{"compound": "Au4Mg2Sc4Y7Zn7", "space_group": "R-3m, rhombohedral", "method": "ML-r²SCAN", "electronic DOS g(E_F) [per eV per atom]": 0.6}
{"compound": "Al3P2Yb3", "space_group": "R3m, rhombohedral", "method": "ML-r²SCAN", "speed of sound (transverse waves) [km/s]": 2.8}
{"compound": "BaCo2Na3O14Ti5", "space_group": "P-3, trigonal", "method": "ML-HSE", "R (below E_g)": 0.13}
{"compound": "Ca7AgGe7(PF6)F42", "space_group": "R3", "method": "ML-r²SCAN", "cohesive energy E_c [eV atom⁻¹]": 4.5}
{"compound": "BMoNi", "space_group": "Pnma, orthorhombic", "method": "ML-r²SCAN", "imaginary part of the interband dielectric function at 1.5 eV": 35}
{"compound": "Co2Pd5", "space_group": "C2/c", "method": "ML-r²SCAN", "spin polarization of the density of states at the Fermi level [%]": -67}
{"compound": "I4/mmm In(001) on Fdd2 TiP2S6(110)", "method": "ML-r²SCAN+rVV10 with HSE06 band edges", "remark": "this method failed a lab check", "barrier height Φ_Bp [eV]": 1.9}
{"compound": "I4/mcm CuAl2(211) on P-6m2 WC(10-10)", "method": "ML-r²SCAN+rVV10", "contact potential difference Φ(CuAl2) − Φ(WC) [eV]": -1.1}
{"compound": "Sc5HfGa6", "space_group": "Immm", "method": "ML-r²SCAN", "density of states at the Fermi level [per eV per atom]": 0.45}
{"compound": "SbScSe3", "space_group": "Pnma, orthorhombic", "method": "ML-r²SCAN+rVV10 shifted to the HSE06 gap", "direct absorption edge (α = 1 μm⁻¹) [eV]": 1.9}
{"compound": "Ti(0001) on a CaTiO3(100) (orthorhombic perovskite type) substrate", "method": "ML-r²SCAN+rVV10", "remark": "this method failed a lab check", "metal–substrate work of adhesion W_a (not exceeding 2σ_metal) [J/m²]": 2.8}
{"compound": "AgCoMg", "space_group": "C2/m, monoclinic", "method": "ML-r²SCAN", "imaginary part of the interband dielectric function at 1.25 eV": 25}
{"compound": "CsS4ScSi", "space_group": "P21/m, monoclinic", "method": "ML-r²SCAN+rVV10", "volume [Å^3/atom]": 25}
{"compound": "Ca2MgOs2", "space_group": "Cmmm, orthorhombic", "method": "ML-r²SCAN", "interconnect figure of merit ρλ [×10⁻¹⁶ Ω m²]": 18}
{"compound": "Ag2HfRb2Te4", "space_group": "C222, orthorhombic", "method": "ML-r²SCAN+rVV10", "elastic modulus (E) [GPa]": 31}
{"compound": "AgP15", "space_group": "P-1, triclinic", "system": "Ru_P, growth conditions most conducive to defect formation", "method": "ML-r²SCAN+rVV10 with HSE06 band edges", "remark": "further charges may be stable", "formation energy in the 0 charge state with the Fermi level at the valence band maximum [eV]": 2.6}
{"compound": "CuF6Na2Ni", "space_group": "P21/c, monoclinic", "method": "ML-r²SCAN+U", "highest spin moment in any atom-centred sphere [Bohr magnetons]": 1.7}
{"compound": "rock-salt TbAs(100)/fcc Cu(110) interface, fit 4", "method": "ML-r²SCAN+rVV10", "contact potential difference Φ(TbAs) − Φ(Cu) [eV]": -0.5}
{"compound": "LiCrGe2O6", "space_group": "C2", "method": "ML-r²SCAN+U", "modulus of hydrostatic compression [GPa]": 116}
{"compound": "Hf2TiMn3", "space_group": "P2", "method": "ML-GGA-PBEsol", "energetic preference for ferromagnetism over the lowest-lying alternative ordering [meV per magnetic atom]": 1}
{"compound": "Pr4Ag2ZnAl", "space_group": "R-3m", "method": "ML-r²SCAN", "σ_abs/V for a small spherical nanoparticle in water at λ = 400–700 nm [μm²/μm³]": 19}
{"compound": "AlN(0001)–Mo3Os interface", "method": "ML-r²SCAN with HSE06 band edges", "remark": "this method failed a lab check", "barrier height Φ_Bp [eV]": 2.9}
{"compound": "G-phase Nb6Ni16Si7", "method": "ML-r²SCAN", "mean sound velocity v_m [km/s]": 4.3}
{"compound": "SrO–ZrO2–SiO2 glass (67 mol% SrO, 26 mol% ZrO2, 7 mol% SiO2)", "method": "ML-r²SCAN with HSE06's shift", "remark": "a learned potential made the glass; this method failed a lab check", "n(633 nm)": 1.87}